Estimates from a network trained on simulations for materials that may not exist (not first-principles results).

Mn$_2$AlSi$_2$ (space group #12)
functional: ML-r2SCAN meta-GGA
free-carrier plasma frequency: 2.23 eV

MgMnCo$_2$ (space group #123)
functional: ML-r2SCAN meta-GGA
heat of formation: 0.08 eV atom⁻¹

Ge/Zn$_{0.5625}$Cd$_{0.4375}$S$_{0.9375}$Te$_{0.0625}$ heterostructure (substrate: Ge(110))
functional: ML-HSE06+SOC
remark: this method failed a lab check
ΔE$_c$ (Zn$_{0.5625}$Cd$_{0.4375}$S$_{0.9375}$Te$_{0.0625}$ relative to Ge): -0.21 eV

C$_8$H$_6$BrN$_3$O$_2$ (space group #2)
functional: ML-r2SCAN+rVV10
hole mass: 6.2 m_e

La$_7$Mg (space group #225)
functional: ML-r2SCAN meta-GGA
heat of formation: 0.00 eV atom⁻¹

In$_4$Sn$_3$O$_{12}$ (space group #1), antimony at the tin position (SbSn)
functional: ML-DD-RSH-CAM
remark: further charges may be stable
(1+/0) thermodynamic transition level above the valence band edge: 3.77 eV

Tm$_5$Hf$_2$InAg$_2$S$_{14}$ (space group #11)
functional: ML-r2SCAN meta-GGA
ε$_∞$: 6.88

diamond(110) covered by RhSi
functional: ML-r2SCAN meta-GGA
interfacial energy: 4.16 J/m2